Machine-learning estimates, not calculations

We ran ML-predicted DFT-HSE06 on the C_i–As_O center in hexagonal lanthanum(III) oxide (remark: shallow levels aren't counted) and found that its transition level above valence band (+7/+5) is 1.38 eV. When Cu_i diffusion in bixbyite scandium(III) oxide [Ia-3] (q = +2) is calculated with ML-DFT-HSE06, the migration barrier is 1.1 eV. When migration of the Si_Zn–V_Zn pair in zinc-blende ZnS [F-43m] (q = -2) is calculated with ML-estimated DFT-r2SCAN, the migration barrier is 1.76 eV. We ran surrogate DFT-HSE06 on the C_i–W_B center in c-boron nitride and found that its binding energy (positive if they attract) (between neutral defects) is 3.89 eV. We ran surrogate DFT-HSE06 on the K_i–Mg_In center in cubic indium sesquioxide (remark: shallow levels aren't counted) and found that its transition level above valence band (+1/0) is 0.41 eV. When the Ta_W–Re_W center in 2H-tungsten(IV) selenide is calculated with surrogate DFT-HSE06, the binding energy (positive if they attract) (Re_W(+1) + Ta_W(-1) → Re_W–Ta_W(0)) is 0.37 eV. When the Lu_Sn–F_O center in rutile stannic oxide [P42/mnm] is calculated with estimated DFT-HSE06, the binding energy (positive if they attract) (F_O(+1) + Lu_Sn(-1) → F_O–Lu_Sn(0)) is 0.82 eV. When the N_i–F_C center in cubic diamond (carbon) is calculated with ML-estimated DFT-HSE06 (remark: shallow levels aren't counted), the transition level below conduction band (-1/-2) is 0.31 eV. When Mo on Zr's site next to interstitial F in monoclinic ZrO2 [P21/c] is calculated with ML-predicted DFT-HSE06, the binding energy (positive if they attract) (Mo_Zr(-1) + F_i(-1) → Mo_Zr–F_i(-2)) is -0.08 eV. We ran ML-estimated DFT-HSE06 on the Re_Al–Mn_Al center in w-aluminium nitride (remark: shallow levels aren't counted) and found that its transition level above valence band (+2/+1) is 1.45 eV. We ran surrogate DFT-r2SCAN on F migration by the vacancy mechanism in Ni [Fm-3m] (fcc, on Ni's site, paired with a vacancy of Ni) and found that its migration barrier is 0.92 eV. We ran ML-DFT-HSE06 on Be on Sr's site next to W on Sr's site in tetragonal SrTiO3 [I4/mcm] (remark: shallow levels aren't counted) and found that its transition level above valence band (+3/+2) is 2.25 eV. When Mn_i diffusion in corundum aluminium oxide [R-3c] (q = 0) is calculated with surrogate DFT-r2SCAN, the migration barrier is 2.36 eV. We ran ML-DFT-HSE06 on Te on N's site next to interstitial Li in beta-Si3N4 [P63/m] (remark: shallow levels aren't counted) and found that its transition level above valence band (0/-2) is 5.4 eV. We ran ML-estimated DFT-HSE06 on the Si_Hf–Ge_Si center in HfSiO4 (hafnium orthosilicate) [I41/amd] and found that its binding energy (positive if they attract) (Ge_Si(0) + Si_Hf(+1) → Ge_Si–Si_Hf(+1)) is 0.44 eV. When the vanadium interstitial complexed with the H interstitial in α-stannous oxide is calculated with ML-DFT-HSE06, the binding energy (positive if they attract) (between neutral defects) is 0.25 eV. When C on Ga's site next to Cl on Sb's site in zinc-blende GaSb [F-43m] is calculated with ML-estimated DFT-HSE06, the binding energy (positive if they attract) (between neutral defects) is 1.28 eV. When Si migration by the interstitial mechanism in GaP [F-43m] (zinc-blende, charge 0) is calculated with ML-predicted DFT-r2SCAN, the migration barrier is 0.78 eV. We ran ML-predicted DFT-HSE06 on the Zr_Ga–In_Ga center in zinc-blende gallium(III) arsenide and found that its binding energy (positive if they attract) (between neutral defects) is 0 eV. When interstitial H next to interstitial Li in beta-Ga2O3 [C2/m] is calculated with estimated DFT-HSE06, the binding energy (positive if they attract) (Fermi level at the conduction band's bottom) is 0.03 eV. We ran estimated DFT-HSE06 on Ge-site vanadium complexed with Ge-site P in zinc-blende Si0.5Ge0.5 (ordered alloy structure) (remark: shallow levels aren't counted) and found that its transition level above valence band (+2/0) is 0.2 eV. We ran ML-estimated DFT-HSE06 on Co on Ge's site next to interstitial K in diamond-cubic Ge [Fd-3m] and found that its binding energy (positive if they attract) (Fermi level at mid-gap) is 0.5 eV. When the V_In–Y_In center in InGaZnO4 (indium gallium zinc oxide) [P2/m] (ordered alloy structure) is calculated with ML-predicted DFT-HSE06, the binding energy (positive if they attract) (Y_In(0) + v_In(-2) → Y_In–v_In(-2)) is 0.23 eV. When Al on In's site next to S on P's site in zinc-blende InP [F-43m] is calculated with ML-predicted DFT-HSE06, the binding energy (positive if they attract) (Al_In(0) + S_P(+1) → Al_In–S_P(+1)) is -0.06 eV. We ran estimated DFT-HSE06 on the Ni_i–N_i center in diamond cubic elemental silicon and found that its binding energy (positive if they attract) (between neutral defects) is 0.76 eV. We ran ML-DFT-r2SCAN on S_i diffusion in rock-salt magnesia [Fm-3m] (q = -2) and found that its migration barrier is 1.86 eV. We ran ML-estimated DFT-HSE06 on the N_i–Hf_Ga center in wurtzite gallium(III) nitride [P63mc] (remark: shallow levels aren't counted) and found that its transition level above valence band (+1/0) is 1.7 eV. We ran ML-estimated DFT-r2SCAN on migration of the As_O–V_O pair in rutile titania [P42/mnm] (q = +1) and found that its migration barrier is 1.83 eV. We ran surrogate DFT-HSE06 on P on Si's site next to interstitial H in alpha-quartz SiO2 [P3221] (remark: shallow levels aren't counted) and found that its transition level above valence band (+2/0) is 3.31 eV. We ran surrogate DFT-HSE06 on the Mg_Si–Bi_C center in 4H-carborundum [P63mc] and found that its binding energy (positive if they attract) (Fermi level at mid-gap) is 1.68 eV. When the Ni_i–N_i center in monoclinic hafnium dioxide [P21/c] is calculated with surrogate DFT-HSE06 (remark: shallow levels aren't counted), the transition level above valence band (+5/+4) is 0.68 eV. When the Li_i–C_Cd center in sphalerite-type cadmium(II) telluride is calculated with ML-DFT-HSE06, the binding energy (positive if they attract) (C_Cd(+2) + Li_i(+1) → C_Cd–Li_i(+3)) is -0.47 eV.